Values estimated by a neural network for known or invented materials (not first-principles results).

With ML-r2SCAN, we obtain for ZnNiLu (No. 160) an electrical resistivity at 300 K of 22 μΩ-cm. With ML-r2SCAN, we obtain for Sn₂Mn₃Ta₁₄Pa₇Y₁₄ (No. 51) an electrical resistivity at 300 K of 171 μΩ-cm. Calculations on CoHf₃ (No. 223) with ML-r2SCAN yield an electrical resistivity at 300 K of 119 μΩ-cm. With ML-r2SCAN, we obtain for U4SbAs (Pca21) an electrical resistivity at 300 K of 129 μΩ-cm. Calculations on SnHf₃La₄Sb₃ (No. 22) with ML-PBEsol yield an electrical resistivity at 300 K of 85 μΩ-cm. With ML-r2SCAN, we obtain for PdNi₅Ti₂Y₄Ca₂ (No. 195) an electrical resistivity at 300 K of 111 μΩ-cm. With ML-r2SCAN, we obtain for YIn₂Si₂Ni₂ (No. 35) an electrical resistivity at 300 K of 19 μΩ-cm. Calculations on InPtYb (No. 189) with ML-r2SCAN yield an electrical resistivity at 300 K of 28 μΩ-cm. With ML-PBEsol, we obtain for Sc₃SbSe₂ (No. 71) an electrical resistivity at 300 K of 29 μΩ-cm. With ML-r2SCAN, we obtain for Pt₁₀Sn₃Ni₂Tm₁₀ (No. 127) an electrical resistivity at 300 K of 48 μΩ-cm. Calculations on RhPt₃Bi₄Sn₄ (No. 188) with ML-r2SCAN yield an electrical resistivity at 300 K of 30 μΩ-cm. Calculations on Hg₂PdEu (No. 63) with ML-PBEsol yield an electrical resistivity at 300 K of 27 μΩ-cm. With ML-r2SCAN, we obtain for Mn5Pd6In (P4/mmm) an electrical resistivity at 300 K of 15 μΩ-cm. Calculations on Co₂NbB₂ (No. 139) with ML-PBEsol yield an electrical resistivity at 300 K of 11 μΩ-cm. With ML-r2SCAN, we obtain for PbPt₂Y₂Sm₃ (No. 121) an electrical resistivity at 300 K of 164 μΩ-cm. With ML-r2SCAN, we obtain for Ni₄Cu₂InSc₃Ge₂ (No. 225) an electrical resistivity at 300 K of 40 μΩ-cm. Calculations on Hf₆Nb₂N₇ (No. 166) with ML-PBEsol yield an electrical resistivity at 300 K of 34 μΩ-cm. With ML-r2SCAN, we obtain for NiTa₄Ge (No. 97) an electrical resistivity at 300 K of 63 μΩ-cm. With ML-r2SCAN, we obtain for NbP (P42/mnm) an electrical resistivity at 300 K of 34 μΩ-cm. With ML-PBEsol, we obtain for Pt₈IrFe₂ (No. 12) an electrical resistivity at 300 K of 40 μΩ-cm. With ML-r2SCAN, we obtain for ReTm₃ (No. 62) an electrical resistivity at 300 K of 119 μΩ-cm. Calculations on NdLu2Bi3 (P-3m1) with ML-r2SCAN yield an electrical resistivity at 300 K of 26 μΩ-cm. Calculations on Y2MgP2 (Pmm2) with ML-r2SCAN yield an electrical resistivity at 300 K of 42 μΩ-cm. With ML-r2SCAN, we obtain for B4Mg2ZnBi (Cmm2) an electrical resistivity at 300 K of 13 μΩ-cm.